| compound | space group | functional | remark | maximum zone-center phonon frequency (no LO-TO splitting) [cm-1] |
|---|---|---|---|---|
| Ni13Li6Ge9O36 | Pm, #6 | ML-r²SCAN+U | without LO-TO splitting | 803 |
| Al3Pt2 | P-3m1, #164 | ML-r²SCAN | without LO-TO splitting | 350 |
| TiAs2 | C2/m, #12 | ML-r²SCAN | without LO-TO splitting | 306 |
| Ga2KCl7 | Pna21, #33 | ML-r²SCAN+rVV10 | without LO-TO splitting | 409 |